These calculated values have been blurred a little, so none is exact

monoclinic HfO2 (P21/c), Lu on Hf's site next to Lu on Hf's site; approximate HSE06 (remark: the host may rearrange around Lu_Hf–Lu_Hf(+1); a lower state of Lu_Hf–Lu_Hf(+1) may be missing; the host may rearrange around Lu_Hf–Lu_Hf(0)); +1/0 thermodynamic level below the CBM: 4.86 eV